According to ML-r²SCAN, BaSrDy4O8 in Pmc21 (at 300 K) has an isotopically pure lattice thermal conductivity of 3.5 W m⁻¹ K⁻¹. According to ML-r2SCAN+rVV10, Si8H11FeO5 in P2_1/m, monoclinic has a hole effective mass of 5.1 mₑ. At the ML-r2SCAN+rVV10 with HSE06 band edges level, the titanium nitride (001)–SrO-ended strontium titanate (001) interface shows a Schottky barrier to the conduction band of 0.08 eV. At the ML-r²SCAN level, TiPbSiN4 in P6_3, hexagonal shows a predicted bandgap of 1.72 eV. At the ML-r2SCAN+rVV10 level, the (0001) surface of Ca9Sb3N2 in P-3m1 shows an E_vac − E_F of 3.27 eV. At the ML-r2SCAN+rVV10 level, amorphous Si68Co32 oxide (remark: a learned potential made the glass) shows a formation energy of -2.68 eV/atom. At the ML-r2SCAN+rVV10 with HSE06 band edges level, Fm-3m Al(110) on Cmcm NaAlF4(010) (remark: this method failed a lab check) shows a Schottky barrier to the conduction band of 2.49 eV. At the ML-HSE06 level, Na2MgSi in P63/mmc shows a clamped-ion dielectric permittivity ε(∞) of 12.3.